Estimated by a model fitted to DFT

[ML-estimated HSE06] diamond cubic Si (space group Fd-3m), Li_i interstitial beside Be in place of one Si atom: charge-neutral pair binding energy = 2.13 eV
[surrogate HSE06] β-Si3N4 (space group P63/m), Sb_Si substitutional defect paired with the Ta-on-Si substitution at nearest-neighbour distance: binding energy (positive if they attract) (Sb_Si(-1) + Ta_Si(0) → Sb_Si–Ta_Si(-1)) = 0.94 eV